Calculated results with some random noise added

| Compound | Symmetry | System | Theory | Remark | Result |
|---|---|---|---|---|---|
| indium(III) phosphide (InP) | - | V_In-mediated Zr_In diffusion, -2 charge state | approximate r2SCAN | - | 3D migration barrier 2.03 eV |
| magnesia (MgO) | - | diffusion of interstitial Ni, neutral | approximate r2SCAN | - | 3D migration barrier 0.59 eV |
| SiC | P63mc | Ni migration by the interstitial mechanism, 4H, charge 0 | approximate HSE06 | - | migration barrier in the (0 0 1) plane 1.67 eV |
| polar orthorhombic hafnium dioxide | - | diffusion of interstitial P, +5 charge state | approximate r2SCAN | - | migration energy along [0 0 1] 1.38 eV |
| diamond-cubic carbon | - | V_C-mediated Se_C diffusion, neutral | approximate r2SCAN | r2SCAN's barrier changed by +0.40 eV from the smaller supercell to the larger, so it may not be converged in the cell's size; The program warned of excitonic_instability at the lowest form or on the highest hop, so an electronic state may not be the lowest; At the highest saddle the closed shell isn't the lowest electronic state | 3D migration barrier 8.88 eV |
| corundum aluminium oxide | - | diffusion of interstitial Br, -1 charge state | approximate r2SCAN | - | 3D migration barrier 1.38 eV |
| nickel (Ni) | - | vacancy-mediated vanadium diffusion on the Ni sublattice | approximate r2SCAN | - | 3D migration barrier 1.48 eV |
| W | Im-3m | F migration by the interstitial mechanism, bcc | approximate r2SCAN | - | 3D migration barrier 0.72 eV |
| garnet Y3Al5O12 | - | diffusion of interstitial In, +1 charge state | approximate r2SCAN | - | 3D migration barrier 0.11 eV |
| zinc telluride (ZnTe) | - | diffusion of interstitial Au, +1 charge state | approximate r2SCAN | The lowest form's or the saddle's largest moves, in the smaller cell and then in HSE06, add up to over 0.8 Å, so HSE06's value is less sure | 3D migration barrier 0.24 eV |
| anatase titania | - | diffusion of interstitial Co, +3 charge state, unpaired electrons: 2 | approximate HSE06 | - | 3D migration barrier 0.85 eV |
| GeO2 | P3121 | Mg migration by the interstitial mechanism, α-quartz, charge +2 | approximate HSE06 | - | migration energy along [0 0 1] 0.04 eV |
| aluminium nitride (AlN) | - | diffusion of interstitial Mn, +1 charge state | approximate r2SCAN | The lowest form's or the saddle's largest moves, in the smaller cell and then in HSE06, add up to over 0.8 Å, so HSE06's value is less sure; At the highest saddle the closed shell isn't the lowest electronic state; If the spin changes on the way, to 4 unpaired electrons, the barrier in r2SCAN could be as low as 0.92 eV; If the spin changes on the way, to 4 unpaired electrons, the barrier in HSE06 could be as low as 0.72 eV; If the spin changes on the way, to 2 unpaired electrons, the barrier in r2SCAN in the smaller cell could be as low as 1.69 eV | migration barrier in the (0 0 1) plane 3.19 eV |
| gallium(III) antimonide (GaSb) | - | diffusion of interstitial Sn, +2 charge state | approximate r2SCAN | - | 3D migration barrier 1.56 eV |
| orthorhombic yttrium trifluoride | - | diffusion of interstitial Be, +2 charge state | approximate r2SCAN | - | migration energy along [0 1 0] 1.02 eV |
| ordered zinc-blende Si0.5Ge0.5 | - | diffusion of interstitial Sn, +2 charge state | approximate HSE06 | In r2SCAN, at the highest saddle, a mostly empty level lies below the host's valence edge, so the defect may not quite hold this charge there; At the highest saddle the closed shell isn't the lowest electronic state | 3D migration barrier 1.65 eV |
| ZnSe | F-43m | Al migration by the vacancy mechanism, zinc-blende, on Zn's site, paired with a vacancy of Zn, charge -1 | approximate HSE06 | - | 3D migration barrier 1.65 eV |